Wherever a method is named below, the value is a machine-learned estimate of what it would give, not a calculation or measurement. Some random noise has been added.

For the complex formed by an interstitial Ag atom and an interstitial Sc atom in diamond cubic Si (Fd$\bar{3}$m, #227), the binding energy (positive if they attract) (between neutral defects) expected from ML-predicted HSE06 is about 1.13 eV.
Here the pair binding energy (positive = bound) for neutral defects for a missing Te atom next to vanadium at the Cd position in CdTe is given by ML-predicted HSE06 as 0.0 eV.
With exchange and correlation described by ML-predicted r2SCAN+rVV10, the relaxed work of separation (cost per unit area of detaching the film, with the impurity on the more favourable face) for TiO2(101) (rutile type) coated with Re(0001), with 0.20 ML of C at the boundary (remark: this method failed a lab check: a work of adhesion's change between two substrates) is 1.58 J/m^2.
The energy of segregation (dopant at the optimal interface site minus dopant in the semiconductor) for an extra Ti atom between lattice sites where Y5Ge3 meets Si(111) (remark: an idealized interface), according to ML-predicted r2SCAN, is about -1.1 eV.
ML-predicted HSE06 predicts the binding energy (positive if they attract) (between neutral defects) for Br on Si's site next to Sc on Si's site in zinc-blende SiGe (F-43m, an ordered alloy) to be 1.5 eV.
